At the ML-r2SCAN+rVV10 with HSE06 band edges level, S on Li's site in Li2SbS3 (Pmn21) (remark: further charges may be stable) shows a transition level ε(-/0) measured from the VBM of 1.4 eV.